Estimates for ideal, clean interfaces

Compound  Method  Remark  Work of separation [J/m^2]
hexagonal AuSn(10-10)/hexagonal HfB2(10-11)  surrogate r2SCAN+rVV10  -  1.92
caesium chloride-type RuSi(110) covered by Sr(001)  surrogate r2SCAN+rVV10  this method has passed no lab check, and failed one on pairs that react  1.77
tetragonal Nb5Te4(100)/cubic PbSe(110)  surrogate r2SCAN+rVV10  this method failed a lab check: work of separation  0.33
P63/mmc Ti3AlC2(0001) on Cmmm Nb5B6(010)  surrogate r2SCAN+rVV10  -  3.81
body-centered cubic W(100)/hexagonal BeO(10-10)  surrogate r2SCAN+rVV10  this method failed a lab check: work of separation  1.51
hexagonal Ta4AlC3(0001)/cubic CoAl(110)  surrogate r2SCAN+rVV10  -  4.79
monoclinic ScTaO4(110)/tetragonal NiSi3P4(102)  surrogate r2SCAN+rVV10  -  0.96
orthorhombic SiS2(010)/tetragonal ZnGa2Se4(100)  surrogate r2SCAN+rVV10  -  0.18
rhombohedral Ti8C5(01-12)/orthorhombic CoB(110)  surrogate r2SCAN+rVV10  -  4.4
rhombohedral Ba3As2O8(0001)/NaCl-type KI(110)  surrogate r2SCAN+rVV10  -  0.37
thortveitite-type Y2Si2O7(111) covered by Ca(001)  surrogate r2SCAN+rVV10  this method failed a lab check: a work of adhesion's change between two substrates  1.2
rock salt-type NbC(110) covered by Ag(001)  surrogate r2SCAN+rVV10  this method has passed no lab check, and failed one on pairs that react  2.37
rutile-type RuO2(110)/orthorhombic NiSi(011)  surrogate r2SCAN+rVV10  -  2.51
TiO2(100) [P4_2/mnm]/chalcopyrite AgAlTe2(110)  surrogate r2SCAN+rVV10  -  0.7
α-Tl(0001)/cubic LaSn3(111)  surrogate r2SCAN+rVV10  -  1.02
rhombohedral Sr2NI(10-14)/orthorhombic FeP2(010)  surrogate r2SCAN+rVV10  -  0.61